Na(110) (Im-3m)/InSe(0001) (R3m) by ML-r2SCAN+rVV10 with HSE06 band edges (remark: this method failed a lab check) => electron barrier height -0.1 eV
LaNi2(110) (Fd-3m)/TiPtGe(110) (F-43m) by ML-r2SCAN+rVV10 with HSE06 band edges (remark: this method failed a lab check) => electron barrier height 1.0 eV
Mo3Ge(110) (Pm-3n)/Bi2Te3(0001) (R-3m) by ML-r2SCAN+rVV10 with HSE06 band edges (remark: this method failed a lab check) => electron barrier height -0.5 eV
TiC(100) (Fm-3m)/MgGeP2(100) (I-42d) by ML-r2SCAN+rVV10 with HSE06 band edges (remark: this method failed a lab check) => electron barrier height 1.2 eV
Pa(110) (I4/mmm)/GeAsSe(001) (Pnna) by ML-r2SCAN+rVV10 with HSE06 band edges (remark: this method failed a lab check) => electron barrier height 1.3 eV
Hf(0001) (P6_3/mmc)/AlGa3N4(010) (Cm) [wurtzite (11-20)] by ML-r2SCAN+rVV10 with HSE06 band edges (remark: this method failed a lab check) => electron barrier height 1.1 eV
TiSi(001) (Pnma)/ZnGa2O4(110) (Fd-3m) by ML-r2SCAN+rVV10 with HSE06 band edges (remark: this method failed a lab check) => electron barrier height 0.6 eV
P63/mmc Ti2AlN(0001) on Immm Sr2PdO3(101) by ML-r2SCAN+rVV10 with HSE06 band edges (remark: this method failed a lab check) => electron barrier height 0.5 eV
Pm-3m YPt3(111) on P-3m1 MgAl2C2(0001) by ML-r2SCAN+rVV10 with HSE06 band edges (remark: this method failed a lab check) => electron barrier height 1.8 eV
Nd(0001) (P6_3/mmc)/CuAlO2(11-20) (R-3m) by ML-r2SCAN+rVV10 with HSE06 band edges (remark: this method failed a lab check; 4f levels left out) => electron barrier height 1.3 eV
TiH2(101) (I4/mmm)/Gd2O3(110) (Ia-3) by ML-r2SCAN+rVV10 with HSE06 band edges (remark: this method failed a lab check; 4f levels left out) => electron barrier height 1.5 eV
Ru5Si3(010) (Pbam)/Ba2OTe(001) (P4/nmm) by ML-r2SCAN+rVV10 with HSE06 band edges (remark: this method failed a lab check) => electron barrier height 0.5 eV